Machine-learning estimates, not calculations

| Compound | Method | Remark | W_sep [J m⁻²] |
|---|---|---|---|
| CuAl(10-1) covered by Al(110) | ML-estimated r2SCAN+rVV10 | - | 2.41 |
| KTaO3(100) covered by InGaO3(0001) | ML-estimated r2SCAN+rVV10 | - | 1.11 |
| VNi3(112) covered by HoHg(111) | ML-estimated r2SCAN+rVV10 | - | 3.23 |
| Pnma Ir2Si(001) on R-3m Sr2NBr(0001) | ML-estimated r2SCAN+rVV10 | this method failed a lab check: work of separation | 0.45 |
| Pr2O2Te(101) covered by WN(10-10) | ML-estimated r2SCAN+rVV10 | this method failed a lab check: work of separation | 0.88 |
| RbHoO2(0001) covered by Fe(100) | ML-estimated r2SCAN+rVV10 | this method failed a lab check: work of separation | 0.2 |
| CdF2(111) covered by Sn(100) | ML-estimated r2SCAN+rVV10 | this method failed a lab check: work of separation | 0.46 |
| Ca(001) deposited on ZrO2(101) (tetragonal zirconia structure) | ML-estimated r2SCAN+rVV10 | this method failed a lab check: a work of adhesion's change between two substrates | 1.22 |
| Fddd TiSi2(010) on P4/nmm ThOSe(001) | ML-estimated r2SCAN+rVV10 | this method failed a lab check: work of separation | 0.97 |
| P-6m2 WC(11-20) on Pnma PdGe(011) | ML-estimated r2SCAN+rVV10 | - | 2.64 |
| Pd5B2(201) covered by Th(110) | ML-estimated r2SCAN+rVV10 | - | 3.87 |
| Ho2O2Se(01-11) covered by LaTaO4(001) | ML-estimated r2SCAN+rVV10 | - | 1.14 |